Machine-learning estimates for materials that may not exist:

CuZn₂RhO₆ (P2₁/c, No. 14)
functional: ML-DFT (r2SCAN)
density of states effective mass of holes: 4.6 mₑ